| compound | functional | remark | unrelaxed work of separation [J/m²] |
|---|---|---|---|
| NiTa gate electrode on a-ZrO<sub>2</sub>, interfacial oxygen 4.5 nm⁻² | ML-DFT-r2SCAN | a learned potential made the glass | 3.48 |
| ZrY gate electrode on a-HfO<sub>2</sub> | ML-DFT-r2SCAN | a learned potential made the glass | 3.66 |
| Nb<sub>3</sub>Ir gate electrode on a-SiO<sub>2</sub> | ML-DFT-r2SCAN | a learned potential made the glass | 2.04 |
| Mo3Zr on amorphous Al2O3 with 7 O/nm² between them | ML-DFT-r2SCAN | a learned potential made the glass | 2.41 |
| NLu gate electrode on a-Al<sub>2</sub>O<sub>3</sub>, interfacial oxygen 7 nm⁻² | ML-DFT-r2SCAN | a learned potential made the glass | 3.35 |
| crystalline Ti<sub>3</sub>BeN<sub>4</sub> gate electrode on a-HfO<sub>2</sub>, interfacial oxygen 4.5 nm⁻² | ML-DFT-r2SCAN | a learned potential made the glass | 4.93 |
| crystalline Hf<sub>3</sub>YN<sub>4</sub> gate electrode on a-HfO<sub>2</sub> | ML-DFT-r2SCAN | a learned potential made the glass | 2.62 |
| Hf3Ag on amorphous Al2O3 | ML-DFT-r2SCAN | a learned potential made the glass | 2.75 |
| Ni3Sb on amorphous HfO2 | ML-DFT-r2SCAN | a learned potential made the glass | 0.59 |
| crystalline V<sub>3</sub>Sc gate electrode on a-ZrO<sub>2</sub> | ML-DFT-r2SCAN | a learned potential made the glass | 4.66 |
| Ti3Cu on amorphous HfO2 | ML-DFT-r2SCAN | a learned potential made the glass | 3.75 |
| largely disordered VZr gate electrode on a-HfSiO<sub>4</sub>, interfacial oxygen 4.5 nm⁻² | ML-DFT-r2SCAN | a learned potential made the glass | 2.42 |
| crystalline Re3ZrN4 on amorphous Al2O3 | ML-DFT-r2SCAN | a learned potential made the glass | 1.30 |
| crystalline Hf3W on amorphous HfSiO4 with 7 O/nm² between them | ML-DFT-r2SCAN | a learned potential made the glass | 2.00 |
| Be<sub>3</sub>Sb gate electrode on a-HfO<sub>2</sub> | ML-DFT-r2SCAN | a learned potential made the glass | 2.39 |
| crystalline Ta<sub>3</sub>Zn gate electrode on a-Al<sub>2</sub>O<sub>3</sub> | ML-DFT-r2SCAN | a learned potential made the glass | 3.13 |